ML estimates for real and hypothetical materials (not simulated directly)

ML-r²SCAN+rVV10 with HSE06 band edges gives the MgO (100)/YCuS$_{2}$ (001) heterointerface a valence band lineup (MgO measured from YCuS$_{2}$) of -0.71 eV. ML-r²SCAN+rVV10 with HSE06 band edges predicts that the TlF (100)/LaScO$_{3}$ (100) heterointerface has a valence band lineup (TlF measured from LaScO$_{3}$) of 0.55 eV.